Crystal; Symmetry; Theory; Strongest infrared line [cm-1]
K6CoCl8; Fm-3m; ML-r²SCAN+U and HSE06; 176